# Properties predicted by machine learning for possibly hypothetical materials (not first-principles results)

ML-r2SCAN+rVV10 run on K2LaCeTe4 (#10) finished: mh = 11.3 m0
ML-r2SCAN+rVV10 run on AsS5Br (P1) finished: mh = 1.82 m0
ML-r2SCAN+rVV10 run on Cs3CdBr5 (Pnma) finished: mh = 6.5 m0
ML-r2SCAN run on Cu2InBS4 (I-4) finished: mh = 1.44 m0
ML-r2SCAN run on C2LaBiO6 (P21/c) finished: mh = 2.65 m0
ML-r2SCAN run on Sr2Mg3F10 (#12) finished: mh = 14.0 m0
ML-r2SCAN run on CaAs8Pb3O16 (#139) finished: mh = 2.00 m0
ML-r2SCAN run on BiCu3HfS4 (#215) finished: mh = 1.46 m0
ML-r2SCAN run on Cs2SbF5 (#63) finished: mh = 11.8 m0
ML-r2SCAN run on K3NaTc2O8 (#12) finished: mh = 9.1 m0
ML-r2SCAN+U+rVV10 run on VO4 (#58) finished: mh = 4.4 m0
ML-r2SCAN+U run on CoSO4·H2O (#15) finished: mh = 7.7 m0
ML-r2SCAN run on Zn2HfO4 (Pmn21) finished: mh = 2.20 m0
ML-r2SCAN run on K2Ag2SiS4 (#70) finished: mh = 1.22 m0
ML-r2SCAN run on BaY2S4 (Pnma) finished: mh = 1.02 m0
ML-HSE06 with spin-orbit coupling where it matters, averaged at 300 K, over all directions run on MgCaTe2 (#122) finished: avg. mh* at the HSE06 level = 1.36 m0
ML-r2SCAN+rVV10 run on C15H11NbOSe2 (#2) finished: mh = 6.5 m0
ML-r2SCAN+U run on BaZnGe2O6 (#15) finished: mh = 3.21 m0
ML-r2SCAN+rVV10 run on CsKZnPH2 (Cmc21) finished: mh = 1.47 m0
ML-r2SCAN+U run on Ni2CoTaO6 (#146) finished: mh = 6.4 m0
ML-r2SCAN+U run on NiPbF5 (#2) finished: mh = 3.6 m0
ML-r2SCAN run on KVP2S6 (Fdd2) finished: mh = 7.5 m0
ML-r2SCAN run on Na3Hf2NpN6 (#12) finished: mh = 1.50 m0
ML-r2SCAN+rVV10 run on C8Li5ClO4 (P-1) finished: mh = 5.0 m0
ML-r2SCAN run on FrCu(CO3)F (#26) finished: mh = 2.18 m0
ML-r2SCAN run on SrIn2GeO6 (#2) finished: mh = 5.2 m0
ML-r2SCAN run on Cs3YSb2O6 (P-3m1) finished: mh = 1.29 m0
ML-r2SCAN run on CsSn3TeN3O3 (#2) finished: mh = 1.06 m0
ML-r2SCAN+U run on Cu3Ge3Sb4Te2O18 (#15) finished: mh = 7.5 m0
ML-r2SCAN+rVV10 run on Cs3RbSr4Ag4Cl16 (#62) finished: mh = 5.4 m0
ML-r2SCAN+U run on Ca7NdAl4Ta4O24 (#1) finished: mh = 6.4 m0
ML-r2SCAN run on Ba3UNiAgSe8O6 (#1) finished: mh = 3.9 m0